ML-r2SCAN gives FrGd(CO3)2 in P-1 a predicted band gap of 4.43 eV. ML-r²SCAN+rVV10 gives magnesium chromium sulfide (Mg2Cr2S5) in P2/m a predicted band gap of 1.24 eV. ML-r²SCAN0 predicts that MgSnAs2 in I-42d has a predicted band gap of 2.08 eV. ML-r2SCAN gives the In-Pd-Ir compound In2PdIr in P4/mmm a predicted band gap of 0.00 eV.